ML estimates for possibly hypothetical materials (not simulated directly).

We ran ML-r²SCAN and HSE06 on YOF (space group Pbca) and found that its static k value is 12.2.